Machine-learning estimates, not calculations

wurtzite gallium mononitride, Na-for-Ga substitution next to a Si-for-Ga substitution
functional: surrogate HSE
binding energy (positive if they attract) (Na_Ga(-2) + Si_Ga(+1) → Na_Ga–Si_Ga(-1)): 1.12 eV

rutile tin(IV) oxide [P4₂/mnm, #136], Ge-for-Sn substitution next to a N-for-O substitution
functional: estimated HSE
binding energy (positive if they attract) (Ge_Sn(0) + N_O(+5) → Ge_Sn–N_O(+5)): 0.98 eV

2H-moly disulfide [P6₃/mmc, #194], H interstitial next to the S self-interstitial
functional: ML-predicted HSE
binding energy (positive if they attract) (between neutral defects): 1.03 eV

zinc-blende carborundum, Ru-for-C substitution next to the Ni interstitial
functional: surrogate HSE
binding energy (positive if they attract) (Fermi level at the conduction band's bottom): 0.8 eV

θ-Al2O3 [C2/m], Ta on Al's site next to W on Al's site
functional: ML-predicted HSE
binding energy (positive if they attract) (Fermi level at the valence band's top): -2.4 eV

bixbyite In2O3 [Ia-3], Mg on In's site next to Nb on In's site
functional: ML-HSE
binding energy (positive if they attract) (Mg_In(0) + Nb_In(+2) → Mg_In–Nb_In(+2)): 0.28 eV

alpha-quartz germanium(IV) oxide, Fe-for-Ge substitution next to a P-for-O substitution
functional: ML-predicted HSE
binding energy (positive if they attract) (Fe_Ge(0) + P_O(+2) → Fe_Ge–P_O(+2)): 2.69 eV

C-type scandium sesquioxide, C-for-Sc substitution next to the H interstitial
functional: surrogate HSE
binding energy (positive if they attract) (Fermi level at the conduction band's bottom): 1.1 eV